Q: What does ML-r2SCAN+rVV10 give for I4/mcm SrS2(112) on Pnnm InS(010) (remark: this method failed a lab check)?
A: The work of separation is 0.91 J/m².

Q: What does ML-r2SCAN+rVV10 give for the hexagonal Ta2GaC(0001)/hexagonal CaAgP(10-10) interface (remark: this method failed a lab check)?
A: The work of separation is 3.31 J/m².

Q: What does ML-r2SCAN+rVV10 give for F-43m GaP(110) on P21/c Ag2SiS3(001) (remark: this method failed a lab check)?
A: The work of separation is 0.55 J/m².

Q: What does ML-r2SCAN+rVV10 give for the tetragonal TaRu(101)/rhombohedral MgPSe3(0001) interface (remark: this method failed a lab check)?
A: The work of separation is 2.21 J/m².

Task: estimate the ML-r2SCAN+rVV10 result for the hexagonal BaAg5(0001)/tetragonal SnO2(100) interface, fit 2 (remark: this method failed a lab check).
Answer: work of separation 1.53 J/m²

Q: What does ML-r2SCAN+rVV10 give for the orthorhombic TiB(101)/cubic HfRu(110) interface (remark: this method failed a lab check)?
A: The work of separation is 4.37 J/m².

Q: What does ML-r2SCAN+rVV10 give for the cubic Co(100)/cubic InP(110) interface (remark: this method failed a lab check)?
A: The work of separation is 2.37 J/m².

Q: What does ML-r2SCAN+rVV10 give for the cubic BaNbO3(110)/tetragonal ZrO2(100) interface, fit 2 (remark: this method failed a lab check)?
A: The work of separation is 1.71 J/m².

Task: estimate the ML-r2SCAN+rVV10 result for the tetragonal SnO(001)/cubic Si(110) interface, fit 4 (remark: this method failed a lab check).
Answer: work of separation 0.99 J/m²

Task: estimate the ML-r2SCAN+rVV10 result for the trigonal CaO2H2(0001)/hexagonal MoSe2(0001) interface, fit 2 (remark: this method failed a lab check).
Answer: work of separation 0.27 J/m²

Q: What does ML-r2SCAN+rVV10 give for Fd-3m LaMg2(110) on R-3 MgTiO3(0001) (remark: this method failed a lab check)?
A: The work of separation is 1.93 J/m².

Q: What does ML-r2SCAN+rVV10 give for the tetragonal HgI2(001)/orthorhombic MgTe2O5(001) interface (remark: this method failed a lab check)?
A: The work of separation is 0.18 J/m².

Q: What does ML-r2SCAN+rVV10 give for the cubic Cs2TeCl6(111)/cubic ZnGa2O4(110) interface, fit 3 (remark: this method failed a lab check)?
A: The work of separation is 0.45 J/m².

Task: estimate the ML-r2SCAN+rVV10 result for the tetragonal ZrSiSe(001)/trigonal SrMg2N2(10-11) interface, fit 2 (remark: this method failed a lab check).
Answer: work of separation 0.57 J/m²

Q: What does ML-r2SCAN+rVV10 give for the monoclinic TiS3(001)/tetragonal TiAl3(001) interface (remark: this method failed a lab check)?
A: The work of separation is 2.53 J/m².

Q: What does ML-r2SCAN+rVV10 give for Immm K2PtS2(001) on P-6m2 WC(10-10), fit 2 (remark: this method failed a lab check)?
A: The work of separation is 0.66 J/m².

Q: What does ML-r2SCAN+rVV10 give for the orthorhombic BiF3(100)/cubic LaAlO3(110) interface (remark: this method failed a lab check)?
A: The work of separation is 1.92 J/m².

Task: estimate the ML-r2SCAN+rVV10 result for Pm-3m MgAu(110) on P63mc KSnAs(10-10) (remark: this method failed a lab check).
Answer: work of separation 0.81 J/m²

Task: estimate the ML-r2SCAN+rVV10 result for the cubic Pd(100)/tetragonal GeO2(110) interface (remark: this method failed a lab check).
Answer: work of separation 1.34 J/m²

Task: estimate the ML-r2SCAN+rVV10 result for the orthorhombic InS(010)/cubic LiF(100) interface (remark: this method failed a lab check).
Answer: work of separation 0.16 J/m²

Task: estimate the ML-r2SCAN+rVV10 result for Fm-3m ThN(100) on Fd-3m Pd13Te3(111) (remark: this method failed a lab check).
Answer: work of separation 3.39 J/m²

Task: estimate the ML-r2SCAN+rVV10 result for the SiO2(001) [I-42d]/hexagonal Ti2InN(0001) interface (remark: this method failed a lab check).
Answer: work of separation 3.15 J/m²

Q: What does ML-r2SCAN+rVV10 give for Fm-3m BaF2(110) on F-43m GaP(110) (remark: this method failed a lab check)?
A: The work of separation is 0.71 J/m².

Task: estimate the ML-r2SCAN+rVV10 result for the rhombohedral Ba3V2O8(0001)/rhombohedral ZnGeO3(0001) interface (remark: this method failed a lab check).
Answer: work of separation 1.05 J/m²